| Formula | Method | Remark | Electron barrier height [eV] |
|---|---|---|---|
| Y5Ge3 on AlN(0001) | ML-r2SCAN with HSE06 band edges | this method failed a lab check | 1.92 |
| NiGe–c-BN (001) interface | ML-r2SCAN with HSE06 band edges | this method failed a lab check | 3.30 |
| Nb3Au2–GaN (10-10) interface | ML-r2SCAN with HSE06 band edges | this method failed a lab check | 0.78 |
| Sc2Sb–AlP (001) interface | ML-r2SCAN with HSE06 band edges | this method failed a lab check | 0.30 |
| HfGa3–CdSe (10-10) interface | ML-r2SCAN with HSE06 band edges | this method failed a lab check | -0.20 |
| Ca2In–AlN (10-10) interface | ML-r2SCAN with HSE06 band edges | this method failed a lab check | 2.60 |
| Ag3Sb–CdS (0001) interface | ML-r2SCAN with HSE06 band edges | this method failed a lab check | 0.36 |
| RhSn–β-Ga2O3 (010) interface | ML-r2SCAN with HSE06 band edges | this method failed a lab check | 0.95 |